Surrogate-model predictions

Q: What does ML-estimated r²SCAN+rVV10 give for P-3m1 Sc2C(0001) on Fm-3m Cu(100)?
A: The work of separation is 3.19 J/m².

Q: What does ML-estimated r²SCAN+rVV10 give for KAs(001) on Na$_{2}$HgO$_{2}$(001)?
A: The work of separation is 0.36 J/m².

Task: estimate the ML-estimated r²SCAN+rVV10 result for Co$_{2}$MnSi(111) on Cu$_{3}$Sn(001).
Answer: work of separation 3.2 J/m²

Q: What does ML-estimated r²SCAN+rVV10 give for YNiBi(110) on CsICl$_{2}$(01$\bar{1}$2)?
A: The work of separation is 1.63 J/m².

Q: What does ML-estimated r²SCAN+rVV10 give for TaN(11$\bar{2}$0) (ε-TaN type) with a Ba(110) overlayer (remark: this method has passed no lab check, and failed one on pairs that react)?
A: The work of separation is 1.99 J/m².

Q: What does ML-estimated r²SCAN+rVV10 give for AuSn(0001) on YAg(100)?
A: The work of separation is 3.54 J/m².

Task: estimate the ML-estimated r²SCAN+rVV10 result for Pm-3m SmRh(110) on P42/nmc ZrO2(101) (remark: this method failed a lab check: work of separation).
Answer: work of separation 1.63 J/m²

Task: estimate the ML-estimated r²SCAN+rVV10 result for I4/m Ti5Se4(110) on P-421m BaS3(001) (remark: this method failed a lab check: work of separation).
Answer: work of separation 1.24 J/m²

Task: estimate the ML-estimated r²SCAN+rVV10 result for FeB-structured HfSi(210) with a Mo(110) overlayer (remark: this method has passed no lab check, and failed one on pairs that react).
Answer: work of separation 4.09 J/m²

Q: What does ML-estimated r²SCAN+rVV10 give for Be(10$\bar{1}$0) on Cr$_{3}$C(010)?
A: The work of separation is 5.23 J/m².

Task: estimate the ML-estimated r²SCAN+rVV10 result for Rh(110) on SrZnF$_{4}$(001) (remark: this method failed a lab check: work of separation).
Answer: work of separation 0.79 J/m²

Q: What does ML-estimated r²SCAN+rVV10 give for P4/mmm TiAl(001) on Fm-3m BaF2(111) (remark: this method failed a lab check: work of separation)?
A: The work of separation is 0.74 J/m².

Q: What does ML-estimated r²SCAN+rVV10 give for CoGa$_{3}$(001) on PtGeSe(100) (remark: this method failed a lab check: work of separation)?
A: The work of separation is 2.27 J/m².

Task: estimate the ML-estimated r²SCAN+rVV10 result for hexagonal La(0001) on VTc(111).
Answer: work of separation 3.54 J/m²

Task: estimate the ML-estimated r²SCAN+rVV10 result for HfB$_{2}$(10$\bar{1}$1) on PrH$_{2}$(110).
Answer: work of separation 1.7 J/m²

Q: What does ML-estimated r²SCAN+rVV10 give for CdZnTe$_{2}$(112) [zincblende (110)] on Rb$_{2}$ZnCl$_{4}$(010)?
A: The work of separation is 0.31 J/m².

Task: estimate the ML-estimated r²SCAN+rVV10 result for Ce(001) on LiTaO3(11−20) (lithium niobate structure) (remark: this method failed a lab check: a work of adhesion's change between two substrates).
Answer: work of separation 1.98 J/m²

Task: estimate the ML-estimated r²SCAN+rVV10 result for FeRh(100) on SiSe$_{2}$(110) (remark: this method failed a lab check: work of separation).
Answer: work of separation 1.79 J/m²

Q: What does ML-estimated r²SCAN+rVV10 give for Gd$_{2}$BiO$_{2}$(101) on NbTe$_{2}$(10$\bar{1}$)?
A: The work of separation is 0.57 J/m².

Task: estimate the ML-estimated r²SCAN+rVV10 result for I4/mmm Hf3Te2(001) on Immm LiC(011) (remark: this method failed a lab check: work of separation).
Answer: work of separation 0.33 J/m²

Q: What does ML-estimated r²SCAN+rVV10 give for orthorhombic perovskite-structured LaGaO$_{3}$(100) with an Al(111) overlayer (remark: this method failed a lab check: a work of adhesion's change between two substrates)?
A: The work of separation is 1.36 J/m².

Task: estimate the ML-estimated r²SCAN+rVV10 result for ScSi(001) on ZnTe(110) (remark: this method failed a lab check: work of separation).
Answer: work of separation 0.8 J/m²

Q: What does ML-estimated r²SCAN+rVV10 give for Y$_{3}$Ge$_{5}$(010) on BaZnO$_{2}$(10$\bar{1}$0) (remark: this method failed a lab check: work of separation)?
A: The work of separation is 1.85 J/m².

Q: What does ML-estimated r²SCAN+rVV10 give for YSi(010) on Hf$_{5}$Al$_{3}$N(10$\bar{1}$1)?
A: The work of separation is 2.53 J/m².

Task: estimate the ML-estimated r²SCAN+rVV10 result for P63/mmc Be(0001) on Fm-3m Pd(100).
Answer: work of separation 4.7 J/m²

Task: estimate the ML-estimated r²SCAN+rVV10 result for NiAl(110) on tetragonal MoO$_{2}$(101).
Answer: work of separation 1.97 J/m²

Q: What does ML-estimated r²SCAN+rVV10 give for tungsten carbide-structured MoC(10$\bar{1}$0) with a Li(110) overlayer (remark: this method has passed no lab check, and failed one on pairs that react)?
A: The work of separation is 2.97 J/m².

Q: What does ML-estimated r²SCAN+rVV10 give for Ag(100) on K(110)?
A: The work of separation is 0.9 J/m².

Q: What does ML-estimated r²SCAN+rVV10 give for NiSi$_{3}$P$_{4}$(100) on BaS(100)?
A: The work of separation is 0.38 J/m².

Task: estimate the ML-estimated r²SCAN+rVV10 result for P42/mnm RuO2(101) on Fm-3m Ca(100).
Answer: work of separation 3.79 J/m²

Task: estimate the ML-estimated r²SCAN+rVV10 result for CaI$_{2}$(0001) on rhombohedral BaTiO$_{3}$(11$\bar{2}$0).
Answer: work of separation 0.27 J/m²

Task: estimate the ML-estimated r²SCAN+rVV10 result for WSi$_{2}$(110) on Mg$_{4}$Ta$_{2}$O$_{9}$(0001) (remark: this method failed a lab check: work of separation).
Answer: work of separation 0.89 J/m²